Estimates, from a fitted model

For each compound: ML-estimated thermal conductivity k [W/(m K)]; ML-estimated incompressibility [gigapascals]
Ni12As5 (#87) is 11.9 166
Cr3Pb2S2 is 2.17 63
Ga0.3B0.7N is 25.3 263
Ba15Al2Ga3Sb15 is 0.79 32.0
Si3As4Pt is 6.5 107
CuGeSe2 is 3.12 56
Ru2S3 is 10.0 172
Cd0.85Mg0.15Te is 1.89 40.5
Ba5Ag2SnSe3S5 is 0.58 43.4
ordered Ga0.5Al0.5Sb is 17.8 57
TeAs4Hg6Br6 is 0.409 24.2
Sn0.942Ga0.0382In0.0008Te is 2.31 37.0
NbTb3O7 (Fm-3m) is 0.97 140
Sb5P3Ir2Se20 is 1.54 27.5
CsH2(VO3)3 is 1.51 28.3
BaCuAs2O7 (#2) is 2.26 53
AlO is 22.5 127
Cu2SiO4 is 5.4 96
Ba0.17Sr0.83SnO3 is 3.27 166
Cs3Ba2Br7 is 0.57 17.1
HgTe0.9S0.1 is 0.71 46.6
Fe3O6Rh is 8.4 210
PbI4 is 0.454 10.8
Ba0.22Hg0.78Te is 0.376 31.9
Ca0.4Sr0.6TiCO5 is 1.83 90
La3Fe5O12 is 4.32 140
Rb2LiAlF6 is 2.04 45.2
ScErO3 is 2.78 177
FePtS3 is 12.1 61
Zn0.9Be0.1GeP2 is 21.6 81
Dy2AlP3 is 2.70 84
Nb0.177V0.708B2 is 64 249